Surrogate-model predictions

Compound; Theory; Remark; Result
tetragonal tin monoxide (001) grown on kesterite-type CZTS(001); estimated r2SCAN+rVV10; -; work of interfacial separation 0.66 J/m^2
Pm-3m BaMoO3(111) on P-62m Pd2Si(11-21); estimated r2SCAN+rVV10; -; work of interfacial separation 3.01 J/m^2
lead(001)/dinickel silicide (210) stack; estimated r2SCAN+rVV10; this method has passed no lab check, and failed one on pairs that react; work of separation (WoS) 1.68 J/m^2
orthorhombic platinum monogermanide (001) grown on orthorhombic nickel monosilicide (111); estimated r2SCAN+rVV10; -; work of interfacial separation 2.88 J/m^2
Pm-3m VRh3(100) on Cmcm Ta3N5(001); estimated r2SCAN+rVV10; this method failed a lab check: work of separation; work of interfacial separation 3.25 J/m^2
rhombohedral SrZrN2(10-14) grown on orthorhombic aluminum titanate (010); estimated r2SCAN+rVV10; -; work of interfacial separation 1.13 J/m^2
Pd(001) on MoB2(01−12) (rhombohedral MoB2 structure); estimated r2SCAN+rVV10; this method has passed no lab check, and failed one on pairs that react; work of separation (WoS) 4.21 J/m^2
tetragonal tin(110) grown on anti-ThCr2Si2-type Gd2BiO2(101); estimated r2SCAN+rVV10; -; work of interfacial separation 0.79 J/m^2
Fm-3m Cu(100) on Pmn21 Cu2HgSiSe4(010); estimated r2SCAN+rVV10; this method failed a lab check: work of separation; work of interfacial separation 1.31 J/m^2
face-centered cubic aluminum(100) grown on tetragonal iron platinum (001); estimated r2SCAN+rVV10; -; work of interfacial separation 5.6 J/m^2
α-Ti2Se(010) grown on cubic boron arsenide (110); estimated r2SCAN+rVV10; this method failed a lab check: work of separation; work of interfacial separation 2.16 J/m^2
cubic gallium antimonide (100) grown on cubic ScPtSb(100); estimated r2SCAN+rVV10; -; work of interfacial separation 1.97 J/m^2
R-3m NaRhO2(10-14) on P63/mmc BaAgSb(11-20); estimated r2SCAN+rVV10; -; work of interfacial separation 1.1 J/m^2
hexagonal LaCu2(10-11) grown on orthorhombic Bi2TeO6(010); estimated r2SCAN+rVV10; this method failed a lab check: work of separation; work of interfacial separation 3.07 J/m^2
γ-Ni(100) grown on rhombohedral bismuth(01-12); estimated r2SCAN+rVV10; -; work of interfacial separation 2.38 J/m^2
Cmcm TiSi2(010) on Pm-3n Mo3Ga(100); estimated r2SCAN+rVV10; -; work of interfacial separation 4.78 J/m^2